None of the values below was calculated or measured; each is a machine-learned estimate of what the named method would yield. Some random noise has been added.

System: interstitial Cr immediately neighbouring a substitutional Sb atom in Si; functional: ML-HSE06; pair stabilization energy (energy saved by combining two neutral defects into a neutral complex): 0.03 eV.
The table lists the ML-HSE06 binding energy (cost of moving the two defects far apart, all species neutral) for Co at an interstitial site immediately neighbouring Na at a site normally held by Ge in germanium as 2.4 eV.
Within ML-HSE06, the pair binding energy (neutral charge states, negative if unbound) for silicon containing the Hf-on-Si substitution and O at an interstitial site as nearest neighbours comes to about 1.7 eV.
Turning to Li at an interstitial site added to the vacancy-dopant cluster Bi4V in Si (remark: all defects neutral), the ML-HSE06 stepwise interstitial binding energy amounts to 0.53 eV.
We consider S substituting for Si adjacent to Ge at a site normally held by Si in Si (remark: all defects neutral), for which the ML-HSE06 pairwise binding energy is 0.4 eV.
Within ML-HSE06, the interstitial detachment energy (cost of moving the added interstitial far from the cluster, all species neutral) for interstitial Al added to the B3V complex in germanium comes to about 5.9 eV.
The value we adopt for the ML-HSE06 binding energy of a defect pair in SiGe, ordered as zinc blende (the real alloy is random) with the Li_Ge substitutional defect next to one Li atom in an interstitial position (remark: all defects neutral) is 1.7 eV.
Estimated pairwise binding energy for Te substituting for Si and interstitial Mo side by side in Si (Fd-3m) (remark: all defects neutral) (ML-HSE06): 0.5 eV.
Property: stepwise interstitial binding energy; system: a vacancy whose nearest neighbours include two P in Ge (Fd-3m) after capturing one O atom in an interstitial position (remark: all defects neutral); ML-HSE06 value: about 2.0 eV.
